Estimates, from a fitted model

ML-estimated energy gap [eV]:
Fe1 O5 S1 Sb1 2.71
Ag3 Li1 Te4 Ti1 1.36
O9 Ru2 V2 0.84
Cu1 F1 Pb1 Te1 1.21
KLaSiS4 3.86
BaCeCuO2.4S0.6 2.24
hexagonal Ca4 I6 O1 (P6_3mc, #186) 5.11
CdS0.78Mo0.22O4 4.25
Bi13 Cs9 O24 2.89
CuGa0.37Al0.63Br4 3.68
B4 H10 S2 Sr1 4.89
As1 Cs3 Sb2 Se11 1.58
Cs2SnI5.04Br0.96 1.35
Ca2Mg0.25Cd0.75WO6 3.62
K1.8Rb0.2IrI6 1.56
Ga0.99As0.99Hg0.01Se0.01 1.32
Nd4 Sn1 Te8 0.51
Zr0.17Ti0.83O3 3.01
Na2Si2CdSe6 2.69
TeAsI 1.28
Ga1 S6 Sr2 Ta1 1.89
Fe2.83Ga0.17O4 1.71
tetragonal As2 Mg1 Sn1 (I-42d, #122) 1.12
BaSn2O5 3.46